These calculated values have been blurred a little, so none is exact.

Here the 3D migration energy barrier Em for B migration by the vacancy mechanism in GaN (P63mc, wurtzite, on Ga's site, paired with a vacancy of Ga, charge -3) is given by approximate HSE06 hybrid DFT as 2.70 eV.
Approximate r2SCAN meta-GGA | Li hopping between interstitial positions in rutile germanium(IV) oxide (q=+1) | migration barrier Em in the [0 0 1] direction | about 0.01 eV
The value we adopt for the approximate HSE06 hybrid DFT 3D migration energy barrier Em of the N–vacancy pair moving on the Se sublattice in zinc-blende ZnSe (q=-1) is 2.89 eV.
When B migration by the vacancy mechanism in GaP (F-43m, zinc-blende, on Ga's site, paired with a vacancy of Ga, charge -3) (remark: The lowest form's or the saddle's largest moves, in the smaller cell and then in HSE06, add up to over 0.8 Å, so HSE06's value is less sure) is treated with approximate HSE06 hybrid DFT, the 3D migration energy barrier Em is about 2.95 eV.
For a system consisting of Sb hopping between interstitial positions in 4H-carborundum (q=+3), the approximate r2SCAN meta-GGA barrier to migration along the (0 0 1) plane is about 4.12 eV.
The approximate r2SCAN meta-GGA data give the barrier to migration along the (0 0 1) plane for the Li–vacancy pair moving on the Be sublattice in wurtzite beryllium monoxide (q=-3) (remark: The guest and the vacancy have formal charges of one sign, so they may repel, and be kept together only by the definition) as about 1.2 eV.
For the 3D migration energy barrier Em for In hopping between interstitial positions in corundum aluminum(III) oxide (q=+3), the approximate r2SCAN meta-GGA value is about 3.33 eV.
Q: What is the approximate r2SCAN meta-GGA migration barrier Em in the [0 0 1] direction for Ga hopping between interstitial positions in α-quartz silicon(IV) oxide (q=+3)? A: 0.11 eV.
For the 3D migration energy barrier Em of the Au–vacancy pair moving on the W sublattice in bcc wolfram, approximate r2SCAN meta-GGA yields 1.79 eV.
